Estimates, from a fitted model

compound | ML-estimated lattice thermal conductivity [W/mK]
Nb3GeTe6: 1.63
Sc1.24Y0.76CrC3: 12.8
BaCa2Pb: 1.23
V5SbS8: 3.84
Ce0.9Ba0.1Fe4Sb12: 1.55
Cu0.0099Ag0.0001Bi2Te2Se: 0.94
AgPrSe2 (Fm-3m): 0.90
trigonal Mg3Ta1.5Pb0.4753Ge0.0147Te0.01 (P-3m1, no. 164): 2.43
CrCuP: 3.88
MgCaSO: 8.2
GePd2Se: 1.30
CoAs1.7P1.3: 20.8
Ca3InSb3: 1.11
RbSbSn: 1.34
NbAlRu1.8Ni0.2: 6.5
La0.89Fe4Sb12Ge0.02: 1.49